Surrogate-model predictions (not first-principles results):

Task: estimate the ML-r2SCAN result for a dilute Ti impurity in Zr (zirconium) (space group P6_3/mmc, hexagonal).
Answer: heat of solution from its element 0.26 eV

Q: What does ML-r2SCAN give for a dilute S impurity in fcc gold?
A: The heat of solution from its element is 1.44 eV.